C14H28P2O8 (P-1, triclinic) by ML-r2SCAN with spin–orbit coupling -> spin-splitting parameter α of the conduction band 0.0000 eV Å
α-metaboric acid (H3B3O6) by ML-r2SCAN with spin–orbit coupling -> spin-splitting parameter α of the conduction band 0.0000 eV Å
Hf4H5CdP3O6 (P1, triclinic) by ML-r2SCAN with spin–orbit coupling -> spin-splitting parameter α of the conduction band 0.1765 eV Å
SnGaInCdN4 (Pc, monoclinic) by ML-r2SCAN with spin–orbit coupling -> spin-splitting parameter α of the conduction band 0.0882 eV Å
PuRa2TeO7 (P21/c, monoclinic) by ML-r2SCAN with spin–orbit coupling -> spin-splitting parameter α of the conduction band 0.0000 eV Å
Na5GeP3 (P21/c, monoclinic) by ML-r2SCAN with spin–orbit coupling -> spin-splitting parameter α of the conduction band 0.0000 eV Å
CsSeO3Br (P21/m) by ML-r2SCAN with spin–orbit coupling -> spin-splitting parameter α of the conduction band 0.0000 eV Å
ordered FrBr0.75Cl0.25 (Pm-3m, cubic) by ML-r2SCAN with spin–orbit coupling -> spin-splitting parameter α of the conduction band 0.0000 eV Å